## CaPdIn$_{5}$ (P4/mmm, no. 123)
ML-r²SCAN results
plasma energy: 5.76 eV

## Sr$_{7}$GdY$_{8}$Cu$_{16}$ (P4/mmm, no. 123)
ML-r²SCAN results
plasma energy: 3.81 eV

## Sc$_{4}$InSi$_{3}$ (Pmma, no. 51)
ML-r²SCAN results
plasma energy: 2.76 eV

## YNiPt (P-62m, no. 189)
ML-r²SCAN results
plasma energy: 3.07 eV

## Y2Hf3Mn4Ge5 (R3)
ML-r²SCAN results
plasma energy: 1.41 eV

## Mg$_{2}$RhPd$_{3}$Zn$_{4}$ (P-4m2, no. 115)
ML-r²SCAN results
plasma energy: 5.29 eV

## Y$_{6}$Tl$_{2}$S (P2$_{1}$/c, no. 14)
ML-r²SCAN results
plasma energy: 1.27 eV

## Ba2Pt4ZnSb3 (P-4m2)
ML-r²SCAN results
plasma energy: 4.00 eV